- nickel(II) stannate (space group #148): ML-r2SCAN+U (remark: without LO-TO splitting) top zone-centre optical mode 644 cm-1
- crystalline Ir$_{3}$NbC$_{4}$ in contact with alumina, with 4.5 O/nm² at the interface: ML-r2SCAN (remark: a learned potential made the glass; this method failed a lab check) metal gate effective work function 4.65 eV